Surrogate-model predictions

With surrogate r2SCAN+rVV10, we obtain for Zn(0001) on Ca-ended CaTiO3(010) (orthorhombic perovskite structure) (remark: this method failed a lab check: a work of adhesion's change between two substrates) a W_sep of 0.75 J/m^2.
Calculations on Nb₂B₃(111) [Cmcm] grown on GeSe(100) [Pnma] with surrogate r2SCAN+rVV10 (remark: this method failed a lab check: work of separation) yield a W_sep of 1.45 J/m^2.
Calculations on Cu₂SnTe₃(010) [Imm2] grown on Nb₃Sn(110) [Pm-3n] with surrogate r2SCAN+rVV10 yield a W_sep of 2.84 J/m^2.
Calculations on NaLuS₂(10-14) [R-3m] grown on MgIn₂S₄(100) [Fd-3m] with surrogate r2SCAN+rVV10 yield a W_sep of 0.47 J/m^2.